Machine-learning estimates, not calculations

rock-salt NbN (100) deposited on CsPbF3 (110) by estimated r2SCAN+rVV10 (remark: this method failed a lab check: work of separation) -> work of separation 0.86 J/m²
TiN (001) bonded to CeO2 (111) by estimated r2SCAN+rVV10 (remark: this method failed a lab check: a work of adhesion's change between two substrates) -> work of separation 1.61 J/m²
RuAl (110) bonded to rutile-type GeO2 (110) by estimated r2SCAN+rVV10 (remark: this method failed a lab check: a work of adhesion's change between two substrates) -> work of separation 1.65 J/m²
CrB (111) deposited on RuO2 (110) by estimated r2SCAN+rVV10 -> work of separation 2.8 J/m²
NaHF2 (01-12) deposited on SeO2 (100) by estimated r2SCAN+rVV10 -> work of separation 0.36 J/m²
BaCu2O2 (001) deposited on ZnAs2 (100) by estimated r2SCAN+rVV10 -> work of separation 0.92 J/m²
LaMg2 (111) deposited on LaSeF (10-12) by estimated r2SCAN+rVV10 (remark: this method failed a lab check: work of separation) -> work of separation 1.37 J/m²
I4/mmm ZrH2(101) on I4/m Nb5Te4(110) by estimated r2SCAN+rVV10 -> work of separation 1.05 J/m²
Fe(110) on Y-ended YB2(11−21) (aluminium diboride structure) by estimated r2SCAN+rVV10 (remark: this method has passed no lab check, and failed one on pairs that react) -> work of separation 2.86 J/m²
Ru (0001) deposited on Ba3Nb2O8 (0001) by estimated r2SCAN+rVV10 (remark: this method failed a lab check: work of separation) -> work of separation 0.5 J/m²
Pm-3m HfIr3(100) on P-6m2 TaN(10-11) by estimated r2SCAN+rVV10 -> work of separation 5.45 J/m²
P4/nmm Ta2Se(001) on P4/mmm K2PdCl4(001) by estimated r2SCAN+rVV10 (remark: this method failed a lab check: work of separation) -> work of separation 0.19 J/m²
Ti3AlC2 (0001) deposited on TaSi2 (0001) by estimated r2SCAN+rVV10 -> work of separation 4.68 J/m²
Pd3Te2 (110) deposited on NaHoS2 (0001) by estimated r2SCAN+rVV10 (remark: this method failed a lab check: work of separation) -> work of separation 0.69 J/m²
Pt (110) deposited on La2Pd2O5 (110) by estimated r2SCAN+rVV10 (remark: this method failed a lab check: work of separation) -> work of separation 2.06 J/m²
P63/mcm Sc5Ge3(0001) on C2/m TiO(001) by estimated r2SCAN+rVV10 -> work of separation 2.53 J/m²
cubic CdSe (110) deposited on SrZn2P2 (0001) by estimated r2SCAN+rVV10 -> work of separation 0.52 J/m²
hexagonal La (0001) deposited on HgCdTe2 (112) [zincblende (110)] by estimated r2SCAN+rVV10 (remark: this method failed a lab check: work of separation) -> work of separation 1.92 J/m²
GaAs (110) deposited on Sc2Te3 (001) by estimated r2SCAN+rVV10 -> work of separation 1 J/m²
YB4 (110) deposited on LaOCl (001) by estimated r2SCAN+rVV10 (remark: this method failed a lab check: work of separation) -> work of separation 0.87 J/m²
TiO (001) deposited on hexagonal La (0001) by estimated r2SCAN+rVV10 -> work of separation 2.24 J/m²
MgPdF6 (01-12) deposited on BaSb2O6 (10-11) by estimated r2SCAN+rVV10 -> work of separation 0.74 J/m²
TiN(001) on TiC(110) (rock salt structure) by estimated r2SCAN+rVV10 (remark: this method has passed no lab check, and failed one on pairs that react) -> work of separation 3.14 J/m²
BeTe (110) deposited on LaGaO3 (001) by estimated r2SCAN+rVV10 -> work of separation 1.76 J/m²
TiSe (10-10) deposited on TlInSe2 (211) by estimated r2SCAN+rVV10 (remark: this method failed a lab check: work of separation) -> work of separation 0.54 J/m²
Al (100) deposited on Na3AgO2 (001) by estimated r2SCAN+rVV10 (remark: this method failed a lab check: work of separation) -> work of separation 0.47 J/m²
Au(001) on B-ended YB2(0001) (aluminium diboride structure) by estimated r2SCAN+rVV10 (remark: this method has passed no lab check, and failed one on pairs that react) -> work of separation 3.32 J/m²
ScS (100) deposited on SrSnO3 (010) by estimated r2SCAN+rVV10 (remark: this method failed a lab check: work of separation) -> work of separation 2.52 J/m²
Pt2Si3 (0001) deposited on ZrGe2 (001) by estimated r2SCAN+rVV10 -> work of separation 2.4 J/m²
TaP (001) deposited on Co2AlSi2 (0001) by estimated r2SCAN+rVV10 -> work of separation 4.82 J/m²
BaNb4O6 (001) deposited on RuSe2 (100) by estimated r2SCAN+rVV10 (remark: this method failed a lab check: work of separation) -> work of separation 1.13 J/m²
monoclinic Ga2O3 (100) deposited on TiNiSn (100) by estimated r2SCAN+rVV10 -> work of separation 0.89 J/m²